Surrogate-model predictions

Q: What does ML-estimated r²SCAN+rVV10 give for aluminum(111) on lead iodide (0001) (remark: this method failed a lab check: work of separation)?
A: The work of separation is 0.3 J/m².